Machine-learning estimates, not calculations

CsCl-type TbZn(100)/fcc Pb(111) junction
functional: ML-predicted r²SCAN+rVV10
work per unit area to separate the interface into two free surfaces: 1.98 J m⁻²